formula, method, remark, electron barrier from the first layer into the second [eV]
La0.5Y0.5Al0.75In0.25O3/AgNbO3 on KTa0.75Nb0.25O3(001), an ML model of a dielectric-dependent hybrid with spin–orbit coupling, this method failed a lab check, -3.39
Y₀.₅Bi₀.₅Al₀.₅Lu₀.₅O₃/SrZr₀.₅Sn₀.₅O₃ heterojunction on a (001) GdScO₃ substrate, an ML model of a dielectric-dependent hybrid with spin–orbit coupling, this method failed a lab check, 1.16
β-AlIn₀.₂₅Ga₀.₇₅O₃/β-(In₀.₁₂₅Ga₀.₈₇₅)₂O₃ heterojunction on a (010) β-AlIn₀.₂₅Ga₀.₇₅O₃ substrate, an ML model of a dielectric-dependent hybrid with spin–orbit coupling, this method failed a lab check, -0.87
KTa₀.₂₅Nb₀.₇₅O₃/KTa₀.₇₅Nb₀.₂₅O₃ heterojunction on a (001) NdScO₃ substrate, an ML model of a dielectric-dependent hybrid with spin–orbit coupling, this method failed a lab check, 0.32
β-(Al₀.₂₅Ga₀.₇₅)₂O₃/β-(Al₀.₇₅In₀.₂₅)₂O₃ heterojunction on a (010) β-Al₀.₂₅Ga₁.₇₅O₃ substrate, an ML model of a dielectric-dependent hybrid with spin–orbit coupling, this method failed a lab check, 0.29
SrSn0.75Ti0.25O3/Ba0.5Sr0.5TiO3 on SrTiO3(001), an ML model of a dielectric-dependent hybrid with spin–orbit coupling, this method failed a lab check, -1.38
β-AlIn0.25Ga0.75O3/β-AlGaO3 on β-AlIn0.25Ga0.75O3(−201), an ML model of a dielectric-dependent hybrid with spin–orbit coupling, this method failed a lab check, 0.19
KTaO₃/LaScO₃ heterojunction on a (001) La₀.₅Y₀.₅Ga₀.₇₅In₀.₂₅O₃ substrate, an ML model of a dielectric-dependent hybrid with spin–orbit coupling, this method failed a lab check, 2.64